Crystal, Symmetry, Case, Method, Ionisation energy [eV]
Ta₂YCsO₇, P4/mmm, (001)-oriented surface, ML-DFT (r2SCAN), 4.25
CrGaO₃, C2/c, (100)-oriented surface, ML-DFT (r2SCAN), 5.86
UCsH₂Br₈, P-1, (001)-oriented surface, ML-r²SCAN+rVV10, 6.82
C₆H₅O₄N₂F, P2₁/c, (10-1)-oriented surface, ML-DFT (r2SCAN), 6.56